Estimates, from a fitted model

# ML-estimated Debye temperature θ_D [K]; ML-estimated average atomic volume [Å³/atom]
LaNi0.4Si1.6 (space group P6/mmm) = 380 21.2
Cd₁₂CePt₄ = 200 20.5
Ge₂Mn₃Te₆ = 160 27.6
GaHoTa₂ = 250 19.73
AuNiZr = 300 16.33
AuO2 = 260 12.76
Re₂Te₈W₄ = 150 24.6
H₃INNa = 200 17.73
Zr₀.₉Sc₀.₁MnSi = 480 15.72
Ba5Al4Bi5 = 170 35.3
InMoNbZr = 300 18.90
PdSiY = 330 18.44
Pb₀.₉₇Sn₀.₀₃ = 100 30.4
CaSe2S5 = 210 24.7
CoNdSb = 260 21.9
CuMg₂O₂P₂Sr₂ = 380 17.22
YNi4.04Ga0.96 = 380 14.02
Ni10Sn3 = 370 12.76
Mn3Ni12Ge = 420 11.52
F₈Li₆Ni = 600 9.14
EuIn2Ir = 190 22.7
CuGdPbTe₃ = 160 29.0
Al₀.₇Ga₀.₃GeSr (space group No. 187) = 270 25.0
Al₃CMg = 570 14.76
AgBi₂Pd = 150 23.2
AgP = 240 19.16
Ge₁₂LaOs₄ = 340 17.37
B₄Ni₄Y = 560 10.20
Ni₆TaV₆ = 410 12.62
CaCu₂P₂ (space group No. 139) = 360 15.84
Fe₃O₂Sb₂Sr₂ (space group No. 139) = 250 18.69
Al₇Co₃Y = 550 14.98